crystal  theory  remark  density [g/cm3]
amorphous 50Al2O3·43.8HfO2·6.2B2O3  ML-r2SCAN+rVV10  a learned potential made the glass  5.31
amorphous Mg47Li30La23 oxynitride with 43% N  ML-r2SCAN+rVV10  a learned potential made the glass  4.05
a-In3Sb74P23  ML-r2SCAN+rVV10  a learned potential made the glass  5.63
amorphous Sn57Ba22W11Mg10 oxide  ML-r2SCAN+rVV10  a learned potential made the glass  6.03